These calculated values have been blurred a little, so none is exact

Calculations on the interstitial P atom in charge state +3 in 4H-SiC with approximate HSE06 yield a migration energy (within the (0 0 1) plane) of 1.34 eV.